We used a machine-learned model to estimate what the named method would give for every value below; these are not calculations or measurements. Some random noise has been added.

In this work, the Eb for neutral defects (energy cost of separating the pair) for a nearest-neighbor Mo_Sn–Cl_O pair in rutile tin dioxide (P42/mnm, #136) at the surrogate DFT-HSE06 level is 2.3 eV.
With surrogate r²SCAN+rVV10, the interfacial work of separation (both surfaces relaxed, impurity retained by the one that binds it more strongly) for molybdenum disilicide-type WSi2(101) covered first with fluorine at 11.1 atoms per nm² and then with CuAu(101) (remark: this method has passed no lab check, and failed one on pairs that react) is 0.6 J m-2.
Our surrogate DFT-r2SCAN estimate of the segregation energy (dopant energy at the best interface site minus that inside the semiconductor) for substitutional boron on the Ge site at the junction of Ta5Si3 and Ge(001) (remark: an idealized interface) is -1.7 eV.
For substitutional Ni on the Hf site adjacent to substitutional Mg on the Hf site in Hf1 O4 Si1 (I4₁/amd), we find the surrogate DFT-HSE06 pairing energy (neutral defects, isolated defects minus complex) to be 0.7 eV.
Q: What is the surrogate DFT-HSE06 pair binding energy (neutral defects, energy released on pairing) for substitutional P on the S site paired with the C interstitial in 2H-WS2? A: about 0.4 eV.
The predicted binding energy (positive if they attract) (between neutral defects) for the As-Ag pair (As_O–Ag_i) in wurtzite BeO, using surrogate DFT-HSE06, is 5.88 eV.
Within the surrogate DFT-HSE06 approximation, the attachment energy (one extra neutral interstitial joining a neutral cluster, positive if bound) for the defect in diamond-cubic Ge (Fd$\bar{3}$m, cubic) made by adding the nickel interstitial to a dopant-vacancy complex of composition In2V takes the value 2.40 eV.
Surrogate DFT-HSE06 overall binding energy for the vacancy-dopant cluster MgP3V in diamond cubic Si (Fd-3m) (remark: all defects neutral): 8.2 eV.
When Co on Ge's site next to interstitial Mn in alpha-quartz GeO2 (P3121) is treated with surrogate DFT-HSE06, the complex binding energy (neutral pair from neutral constituents, positive = bound) is 5.6 eV.
